Rough figures, taken from calculations and perturbed at random

The nearest-neighbour configuration of Cd substituting for Ga and a single S atom replacing N in wurtzite GaN was studied in approximate HSE06, where its binding energy (Fermi level at mid-gap) equals 0.8 eV.